Predictions of a model fitted to DFT for real and hypothetical materials.

LuGa2AlO6 [C2/c, #15] was studied in ML-DFT-r2SCAN, where its me* equals 0.36 m₀. Within ML-r²SCAN+rVV10, HgSrSeS [R3m, #160] is found to have a me* of 0.175 m₀. BiCdI2 [P-3m1] was studied in ML-r²SCAN+rVV10, where its me* equals 0.253 m₀. Within ML-r²SCAN+rVV10, CaGa2Cl8 [C2/m, #12] is found to have a me* of 0.66 m₀. Within ML-r²SCAN+rVV10, without spin-orbit coupling, over all directions, Ca4MgO5 [I4, #79] is found to have a me* of 0.61 m₀. BaLa2S2F4 [I4/mmm, #139] was studied in ML-DFT-r2SCAN, where its me* equals 0.61 m₀. Within ML-DFT-r2SCAN, CaMgTaO4F [C2/c] is found to have a me* of 1.65 m₀. Within ML-DFT-r2SCAN, BaMoON2 [Pmc2_1, #26] is found to have a me* of 0.92 m₀. SOF2 [Pca2_1, #29] was studied in ML-r²SCAN+rVV10, where its me* equals 3.5 m₀. K3Tl3BaBr8 [R-3m] was studied in ML-r²SCAN+rVV10, where its me* equals 0.63 m₀. Within ML-r²SCAN+U+rVV10, Ni(O2)F2 [P2/c, #13] is found to have a me* of 16.0 m₀. Ba3Na4AlFe3F22 [P-31c] was studied in ML-DFT-r2SCAN, where its me* equals 48 m₀. RbSn2BiF8 [P-1] was studied in ML-r²SCAN+U, where its me* equals 1.09 m₀. Fr2K4LaF9 [C2/m, #12] was studied in ML-DFT-r2SCAN, where its me* equals 0.53 m₀. Within ML-DFT-r2SCAN, Cs2Rb3F5 [C2/m, #12] is found to have a me* of 0.47 m₀. KSrSb [P-62m, #189] was studied in ML-r²SCAN+rVV10, where its me* equals 0.215 m₀.